{"formula": "Cu", "sg": "Fm-3m", "case": "dilute Co solute", "xc": "ML-DFT (r2SCAN)", "solution energy relative to the elemental solute [eV]": 0.5}
{"formula": "Fe₆₇Co₁₄Ga₁₂Ta₇ amorphous alloy", "xc": "ML-DFT (r2SCAN)", "remark": "a learned potential made the glass", "per-atom formation energy [eV atom⁻¹]": 0.1}
{"formula": "Cu₂HfInNi", "sg": "P4/mmm", "case": "one indium and one copper atom with their lattice sites swapped, charge: 0", "xc": "ML-DFT (r2SCAN)", "E_f (close antisite pair) [eV]": 1.1}
{"formula": "Sc in Ni at 450 K", "xc": "ML-DFT (r2SCAN)", "free energy change per solute atom on segregation from the bulk to grain boundaries [eV]": -1.0}
{"formula": "LuNi₃", "sg": "Pmmn", "xc": "ML-DFT (r2SCAN)", "plasma energy [eV]": 3.1}
{"formula": "indium(III) oxide", "sg": "Ia-3", "case": "Au at an interstitial site", "xc": "an ML model of the study of a defect (r2SCAN, against HSE06's band edges)", "remark": "further charges may be stable", "defect formation energy (DFE) with EF at the center of the band gap, under defect-favoring growth conditions [eV]": 2.9}
{"formula": "CsHgSb", "sg": "Cmcm", "case": "Sb vacancy, under the most favorable growth conditions for the defect", "xc": "ML-r2SCAN with HSE06 band edges", "remark": "further charges may be stable", "formation energy for EF in the middle of the band gap [eV]": 1.0}
{"formula": "Bi₂Se₃ monolayer/Tl(10-10)", "xc": "ML-r2SCAN+rVV10 with HSE06 band edges", "remark": "this method failed a lab check", "Ec − EF at the interface [eV]": -0.9}
{"formula": "amorphous Si50B20N16Sc14 oxide", "xc": "ML-DFT (r2SCAN)", "remark": "a learned potential made the glass", "static dielectric constant": 5.4}
{"formula": "a-Ti₀.₈₁La₀.₁₁Al₀.₀₈O₁.₁₂N₀.₅₃", "xc": "ML-DFT (r2SCAN)", "remark": "a learned potential made the glass", "static dielectric constant": 32}
{"formula": "amorphous Al73P23Fe4 oxide", "xc": "ML-r2SCAN with HSE06's shift", "remark": "a learned potential made the glass; this method failed a lab check", "predicted Tauc optical gap [eV]": 5.2}
{"formula": "AlHfO₆Sb", "sg": "P4₂nm", "xc": "ML-r2SCAN+rVV10, averaged at 300 K", "average effective mass of holes [mₑ]": 1.6}